Within ML-r2SCAN, NaLi3TmSn4F23 (P-1) (at T = 300 K) is found to have a monoisotopic lattice thermal conductivity of 1.24 W/m·K.